Crystal; Symmetry; Theory; Cohesion energy [eV per atom]
Mg₂WO₅; P3₁; ML-r²SCAN+rVV10; 5.99